A fitted model's guesses for real and hypothetical materials (not calculations)

We ran ML-r²SCAN on non-crystalline Co<sub>67</sub>B<sub>26</sub>Cr<sub>7</sub> (remark: a learned potential made the glass) and found that its mean number of nearest neighbours is 12.